Neural-network predictions for materials that may not exist (not simulated directly).

an ML model of the study of a defect (r2SCAN+rVV10, against HSE06's band edges) gives a Hᵢ center in BeCN₂ (Cmc2₁) (remark: further charges may be stable) a defect formation energy E_f (EF at midgap, most favorable chemical potentials) of 1.42 eV.

ML-r2SCAN with HSE06 band edges predicts that a Fe_Cd center in Na₁₄Cd₂O₉ (P3̄) (at the allowed chemical potentials that minimize its formation energy) (remark: further charges may be stable) has an energy of defect formation with the Fermi level at the gap centre of -0.60 eV.

ML-r2SCAN with HSE06 band edges gives a Te_S center in Cu₂CdSiTe₃S (Cm) (at the allowed chemical potentials that minimize its formation energy) (remark: further charges may be stable) an energy of defect formation with the Fermi level at the gap centre of -0.10 eV.

ML-r2SCAN+rVV10 with HSE06 band edges predicts that In on Cd's site in HgCd3Te4 (I-42m) (in the growth that favours it most) (remark: further charges may be stable) has an energy of defect formation with the Fermi level at the gap centre of -0.02 eV.